Learned estimates of DFT results for real and hypothetical materials (not simulated directly):

ML-r2SCAN run on Zn4Ga4Te3Au8O3 in C2/m finished: interband ε2 (0.75 eV) = 28.8
ML-r2SCAN+rVV10 run on Sr2Ca2Mg2Zn11Ag5 in Cmcm finished: interband ε2 (0.75 eV) = 69
ML-r2SCAN run on Sn6Ga5 intermetallic in C2/m finished: interband ε2 (0.75 eV) = 114
ML-r2SCAN run on OCaPd2Zn2 in P-3m1 finished: interband ε2 (0.75 eV) = 22.4
ML-r2SCAN run on Cu7Sn3 intermetallic in C2/m finished: interband ε2 (0.75 eV) = 58
ML-r2SCAN run on Sr2Mg2Cd15 intermetallic in R-3m finished: interband ε2 (0.75 eV) = 72
ML-r2SCAN run on CuMg8Pd6 intermetallic in R-3 finished: interband ε2 (0.75 eV) = 45.4
ML-r2SCAN+rVV10 run on AgRh4Se8 in F-43m finished: interband ε2 (0.75 eV) = 15.3